Predictions of a model fitted to DFT for real and hypothetical materials.

[ML-DFT-r2SCAN] monoclinic Na2TiO3 (space group Cm, No. 8), T = 300 K: lattice thermal conductivity κl in the absence of isotopic disorder = 5.0 W m⁻¹ K⁻¹
[ML-DFT-r2SCAN] rhombohedral Ba6YAl(GaO3)6 (space group R-3, No. 148): κL (avg., isotopically pure, 300 K, r2SCAN-BTE) = 2.01 W m⁻¹ K⁻¹
[ML-DFT-r2SCAN] monoclinic Ba4Sr6In5H35 (space group Pc, No. 7), T = 300 K: lattice thermal conductivity κl in the absence of isotopic disorder = 1.25 W m⁻¹ K⁻¹
[ML-DFT-r2SCAN] rhombohedral Ba6CdZr(GaO3)6 (space group R-3, No. 148): κL (avg., isotopically pure, 300 K, r2SCAN-BTE) = 1.57 W m⁻¹ K⁻¹
[ML-DFT-r2SCAN] tetragonal Ag2MgSnTe4 (space group I-4, No. 82), temperature: 300: κL (avg., isotopically pure, 300 K, r2SCAN-BTE) = 1.21 W m⁻¹ K⁻¹
[ML-DFT-r2SCAN] triclinic ZnInGaSe2S2 (space group P-1, No. 2): κL (avg., isotopically pure, 300 K, r2SCAN-BTE) = 6.3 W m⁻¹ K⁻¹
[ML-DFT-r2SCAN] monoclinic Y2SbO5 (space group P21, No. 4), T = 300 K: lattice thermal conductivity κl in the absence of isotopic disorder = 2.50 W m⁻¹ K⁻¹
[ML-DFT-r2SCAN] rhombohedral Dy3O4F (space group R-3m, No. 166), T = 300 K: lattice thermal conductivity κl in the absence of isotopic disorder = 3.23 W m⁻¹ K⁻¹
[ML-r2SCAN+rVV10] orthorhombic Na2ZnGe2O6 (space group Pmm2, No. 25), T = 300 K: lattice thermal conductivity κl in the absence of isotopic disorder = 3.9 W m⁻¹ K⁻¹
[ML-r2SCAN+rVV10] orthorhombic Sr2GaSbSe5 (space group Cmc21, No. 36), temperature: 300: κL (avg., isotopically pure, 300 K, r2SCAN-BTE) = 1.08 W m⁻¹ K⁻¹
[ML-DFT-r2SCAN] Li7Sc3GeTe2S8 (space group I-42d), at 300 K: lattice thermal conductivity κl in the absence of isotopic disorder = 2.65 W m⁻¹ K⁻¹
[ML-DFT-r2SCAN] Mg5Ag2Sb4 (space group Cmm2): κL (avg., isotopically pure, 300 K, r2SCAN-BTE) = 0.62 W m⁻¹ K⁻¹